compound, symmetry, system, method, remark, result
"interface of GaAs₀.₅Sb₀.₅ with InAs, coherently strained to (001)-oriented GaSb", -, -, ML-HSE06 + spin-orbit coupling, this method failed a lab check, VBM of the first layer relative to the second layer 0.5 eV
HgMgTe₂, No. 122, -, ML-r2SCAN and r2SCAN+rVV10, -, static k value 13
Zr₂Zn, No. 140, -, ML-r2SCAN meta-GGA, -, ω_p 3.3 eV
LiPd, No. 221, -, ML-r2SCAN meta-GGA, -, electrical resistivity at 300 K 4.5 uOhm cm
BiIn3Se6, P21/m, "Cl on Se's site, in the growth that favours it most", ML-r2SCAN+rVV10 with HSE06 band edges, further charges may be stable, formation energy (E_F = E_g/2) -0.1 eV
a-As₁₅Te₄₈S₃₇ (at.%), -, -, ML-r2SCAN+rVV10, a learned potential made the glass, energy of formation 0.1 eV atom⁻¹
Y₃AlTe₆, No. 141, -, ML-r2SCAN meta-GGA, -, elastic shear modulus 20 GPa
GaHf₂NbO₈, No. 71, -, ML-PBE0, -, clamped-ion dielectric permittivity ε(∞) 4.5